Estimated by a model fitted to DFT

1. ZrW$_{2}$(100) [Fd$\bar{3}$m]/CaHCl(001) [P4/nmm]: ML-r²SCAN+rVV10 (remark: this method failed a lab check: work of separation) work of separation 0.7 J/m²
2. Pt$_{2}$Si(101) [I4/mmm]/ZrTe$_{3}$(10$\bar{1}$) [P2$_{1}$/m]: ML-r²SCAN+rVV10 work of separation 1.3 J/m²
3. Sr(001) on HfC(001) (rock salt structure): ML-r²SCAN+rVV10 (remark: this method has passed no lab check, and failed one on pairs that react) work of separation 1.2 J/m²
4. FeNi$_{3}$(100) [Pm$\bar{3}$m]/GeO$_{2}$(100) [P4$_{2}$/mnm]: ML-r²SCAN+rVV10 (remark: this method failed a lab check: work of separation) work of separation 2 J/m²
5. P63/mcm Y5Ge3(10-10) on Cmcm YBO3(100): ML-r²SCAN+rVV10 (remark: this method failed a lab check: work of separation) work of separation 1.9 J/m²
6. Fm-3m Ac(100) on Fm-3m NbC(100): ML-r²SCAN+rVV10 work of separation 1.9 J/m²
7. P42/n Nb3Si(100) on P21/c TaON(100): ML-r²SCAN+rVV10 (remark: this method failed a lab check: work of separation) work of separation 2.5 J/m²
8. AgScSe$_{2}$(10$\bar{1}$0) [P$\bar{3}$m1]/SrIn$_{2}$O$_{4}$(100) [Pnma]: ML-r²SCAN+rVV10 work of separation 1.1 J/m²
9. YSi(111) [Cmcm]/HoRh(110) [Pm$\bar{3}$m]: ML-r²SCAN+rVV10 work of separation 2.6 J/m²
10. GeSb$_{2}$Te$_{4}$(0001) [R$\bar{3}$m]/Er$_{2}$O$_{2}$Se(0001) [P$\bar{3}$m1]: ML-r²SCAN+rVV10 work of separation 0.3 J/m²
11. ZrN(100) [Fm$\bar{3}$m]/TaTe$_{4}$(110) [P4/mcc]: ML-r²SCAN+rVV10 work of separation 0.9 J/m²
12. Mo$_{3}$Si(110) [Pm$\bar{3}$n]/TaN(10$\bar{1}$0) [P$\bar{6}$m2]: ML-r²SCAN+rVV10 work of separation 3.3 J/m²